Fm-3m LaMg3(111) on R-3m B6O(0001) by ML-r2SCAN+rVV10 with HSE06 band edges (remark: this method failed a lab check) -> electron Schottky barrier -0.01 eV
IrLa$_2$Ni$_2$Rh (Pm), (111) facet by ML-r2SCAN+rVV10 -> E$_{vac}$ − E$_F$ 3.15 eV
TiC/c-BN (001) contact by ML-r2SCAN with HSE06 band edges (remark: this method failed a lab check) -> electron Schottky barrier 2.46 eV
a-Ba$_{0.55}$Ta$_{0.45}$O$_{1.675}$ by ML-r2SCAN+rVV10 (remark: a learned potential made the glass) -> energy of formation -3.22 eV atom⁻¹
CdSnAs2 (I-42d) by ML-r2SCAN, quasi-harmonic to first order -> α$_V$/3 at room temperature (r2SCAN) 5.7 ×10⁻⁶ K⁻¹
zinc silicon arsenide (ZnSiAs$_2$) (I$\bar{4}$2d), (001) facet, from the bulk band edges by ML-DFT-HSE06 -> ionisation energy 5.63 eV
Cs2UW3O12 (P4/m) by ML-r2SCAN+U -> predicted band gap 0.36 eV
Ag$_2$MgS$_4$Sn (Pmn2$_1$), vacancy-mediated Ag self-diffusion, path: the easiest by ML-r2SCAN+rVV10 on a learned potential's paths -> diffusion barrier 0.60 eV
Mg (0001)–TiO$_2$ (001) (anatase structure) interface by ML-r2SCAN+rVV10 (remark: this method failed a lab check) -> interface separation energy 1.40 J/m2
InIr$_5$Mg$_6$ (Cmmm), (011) facet by ML-DFT-r2SCAN -> E$_{vac}$ − E$_F$ 3.84 eV
CoHf$_7$O$_{32}$Zr$_8$ (P2$_1$/c) by ML-DFT-r2SCAN -> hole effective mass 4.4 m_e
Tl (0001)–In$_2$O$_3$ (0001) (corundum structure) interface by ML-r2SCAN+rVV10 (remark: this method failed a lab check) -> interface separation energy 1.05 J/m2
K/GaN (10$\bar{1}$0) contact by ML-DFT-r2SCAN -> interface energy per unit area 1.45 J/m2
Mg0.375Zn0.625O/In0.1875Al0.8125N on GaN(0001) by ML-HSE06 with spin–orbit coupling (remark: this method failed a lab check) -> conduction band offset of In$_{0.1875}$Al$_{0.8125}$N with respect to Mg$_{0.375}$Zn$_{0.625}$O 0.15 eV
BeS$_5$Sr$_2$Zr (Cmc2$_1$), Sr self-interstitial (Sr$_{i}$), in the growth that favours it most by ML-r2SCAN with HSE06 band edges (remark: further charges may be stable) -> formation energy for E$_F$ in the middle of the band gap 1.42 eV
Be$_3$H$_9$La (C222$_1$) by ML-DFT-r2SCAN -> hole effective mass 1.23 m_e